Machine-learning estimates, not calculations

Q: What does ML-estimated r2SCAN+rVV10 give for a film of orthorhombic Ag3Sn(100) on cubic InAs(110) (remark: this method failed a lab check: work of separation)?
A: The separation work is 1.02 J m⁻².